ML-HSE06 hybrid DFT gives RuZr31O64 (P-42m) an estimated energy band gap of 3.0 eV.
ML-r2SCAN+rVV10 predicts that C2H8TaNaS6V2 (P-1) has an estimated energy band gap of 1.3 eV.
ML-HSE06 hybrid DFT gives V4Sr5O15 (P-3m1) an optical dielectric constant of 4.1.
ML-r2SCAN meta-GGA gives PbRu2IrLi2 (R-3m) a ρ(300 K) of 25 micro-ohm cm.
an ML model of a dielectric-dependent hybrid + SOC gives β-Al1.5Ga0.5O3/β-AlIn0.25Ga0.75O3, pseudomorphic on β-Al0.5In0.5GaO3(010) (remark: this method failed a lab check) an E_c(second layer) - E_c(first layer) of -0.8 eV.
ML-r2SCAN+rVV10 predicts that a (001)-oriented surface of ZnAl2Be2P2S3 (C2/c) has a VBM depth below vacuum of 5.9 eV.
ML-r2SCAN meta-GGA predicts that YSeS (Cmce) has an optical dielectric constant of 9.
an ML model of the study of adsorption in HSE06+D4 (starting from r2SCAN's structures) predicts that a (01-12)-oriented surface of InBiF6 (R-3) has a CO adsorption energy (HSE06+D4) of -0.4 eV.
ML-r2SCAN+rVV10 gives a bilayer of PtNI (remark: this method failed a lab check) an interlayer separation energy of 0.30 J/m².
ML-GW (G0W0@r2SCAN) predicts that TaHoSr2O6 (I4/m) (remark: 4f levels left out) has an estimated energy band gap of 6.1 eV.
ML-r2SCAN with HSE06 band edges gives a ScAu/GaN(10-10) Schottky contact (remark: this method failed a lab check) an n-type SBH of 0.6 eV.
ML-r2SCAN meta-GGA gives NaCu5 (P6/mmm) a compression modulus of 100 GPa.
ML-r2SCAN+U+rVV10 gives KFeBr4 (Pnna) a hole effective mass m_p* of 6 m0.
ML-r2SCAN meta-GGA predicts that amorphous Si<sub>25.8</sub>Zr<sub>15.8</sub>O<sub>8.8</sub>N<sub>49.6</sub> (remark: a learned potential made the glass) has a static relative permittivity of 16.
ML-r2SCAN meta-GGA predicts that PtPd7Mn2Hf3 (Cm) has a ΔE_f of -0.8 eV atom⁻¹.
ML-r2SCAN meta-GGA predicts that ordered Ta3NiP4.5As0.5 (C2) has a ΔE_f of -0.7 eV atom⁻¹.
ML-r2SCAN+rVV10 with HSE06 band edges gives P42/mmc PtS(101) grown on Fm-3m CaO(100) an E_v(film) - E_v(substrate) of 1.5 eV.
ML-r2SCAN meta-GGA predicts that a (001)-oriented surface of AgVZr (P4/nmm) has a r²SCAN ΔE_ads(H) of -0.1 eV.
ML-r2SCAN meta-GGA gives Cu3LaSe3 (R-3) an estimated energy band gap of 1.3 eV.
ML-r2SCAN+rVV10 with HSE06 band edges gives arsenic substituting for sulfur (AsS) in MnS (manganese sulfide) (F-43m) (in the growth that favours it most) (remark: further charges may be stable) a formation energy ΔE_f with the Fermi level at the center of the bandgap of 1.3 eV.
ML-r2SCAN meta-GGA predicts that W/Ge site exchange in SiGe2As3W3 (Cmmm) (charge: 0) has a site-exchange energy for two neighboring atoms of 3.7 eV.
ML-DD-r2SCANH with spin-orbit coupling gives Mn2GeO3 (Cc) an estimated energy band gap of 2.8 eV.
ML-r2SCAN+rVV10 with HSE06 band edges gives a P6/mmm YbSi2(10-11)/R-3 ZnTiO3(10-14) stack (remark: this method failed a lab check) an n-type SBH of 0.8 eV.
ML-HSE06 hybrid DFT gives lanthanum substituting for calcium (LaCa) in CaIn2O4 (calcium indate) (Fd-3m) (remark: further charges may be stable) a (+/0) thermodynamic transition level above the valence band edge of 3.6 eV.
ML-DFT (PBEsol) gives a (10-10)-oriented surface of ZrAs (zirconium monoarsenide) (P63/mmc) an E_surf of 1.3 J/m².
ML-r2SCAN with HSE06 band edges predicts that a MgB2/Ge(110) Schottky contact (remark: this method failed a lab check) has an n-type SBH of 0.5 eV.
ML-r2SCAN meta-GGA gives Mg2RhPt5 (Pbam) a plasma frequency of 5.1 eV.
ML-r2SCAN+rVV10 gives Rb3CeY2Pb6Se8S6 (P-1) a hole effective mass m_p* of 15 m0.
ML-r2SCAN meta-GGA gives MgMnCrV2 (R3m) a shear modulus of 65 GPa.
ML-r2SCAN+rVV10 with HSE06 band edges predicts that P63/mmc Ti2AlN(0001) on Pnma SrSnO3(001) (remark: this method failed a lab check) has an n-type SBH of -0.2 eV.
ML-r2SCAN meta-GGA gives FeRa2O3 (Immm) (remark: without LO-TO splitting) a top zone-centre optical mode of 478 1/cm.
ML-r2SCAN meta-GGA predicts that a (0001)-oriented surface of AlB2-type calcium diboride has an E_surf of 1.8 J/m².